Machine-learning estimates, not calculations

CaTiO3(001)/Ba(110) interface / estimated r2SCAN+rVV10 (remark: this method failed a lab check: a work of adhesion's change between two substrates) / work of separation: 1.13 J/m²
tetragonal PrOBr(001) with a trigonal MgAl2C2(0001) overlayer / estimated r2SCAN+rVV10 / work of separation: 0.3 J/m²
cubic CuAu3(100) with a cubic CuS2(100) overlayer / estimated r2SCAN+rVV10 / work of separation: 1.56 J/m²
cubic NaI(100) with a tetragonal Ba2ZrO4(001) overlayer / estimated r2SCAN+rVV10 / work of separation: 0.3 J/m²
hexagonal Ti(0001) with a hexagonal Mn5Ge3(10-10) overlayer / estimated r2SCAN+rVV10 / work of separation: 3.87 J/m²
cubic Co(111) with a cubic Fe3Al(100) overlayer / estimated r2SCAN+rVV10 / work of separation: 4.72 J/m²
orthorhombic TiSi(001) with a hexagonal Zr3Al3C5(0001) overlayer / estimated r2SCAN+rVV10 / work of separation: 2.18 J/m²
tetragonal LiOH(001) with a cubic SrN2O6(100) overlayer / estimated r2SCAN+rVV10 / work of separation: 0.2 J/m²
cubic Ge(110) with a cubic CoS2(100) overlayer / estimated r2SCAN+rVV10 (remark: this method failed a lab check: work of separation) / work of separation: 1.01 J/m²
cubic MgO(100) with a rhombohedral GeSb2Te4(0001) overlayer / estimated r2SCAN+rVV10 / work of separation: 0.3 J/m²
Pm-3m NbO(110) on P42/mnm GeO2(100) / estimated r2SCAN+rVV10 (remark: this method failed a lab check: work of separation) / work of separation: 1.85 J/m²
rhombohedral RbIO3(11-20) with a hexagonal ScB2(10-11) overlayer / estimated r2SCAN+rVV10 (remark: this method failed a lab check: work of separation) / work of separation: 3.61 J/m²
tetragonal In(110) with a cubic Ti3InN(110) overlayer / estimated r2SCAN+rVV10 / work of separation: 2.83 J/m²
W(111) [Im-3m] with an orthorhombic Pd3Te2(010) overlayer / estimated r2SCAN+rVV10 / work of separation: 3.7 J/m²
trigonal Pd3P2S8(0001) with a rhombohedral SmSI(0001) overlayer / estimated r2SCAN+rVV10 / work of separation: 0.08 J/m²
cubic LuNiSb(100) with a cubic Ag(100) overlayer / estimated r2SCAN+rVV10 (remark: this method failed a lab check: work of separation) / work of separation: 1.81 J/m²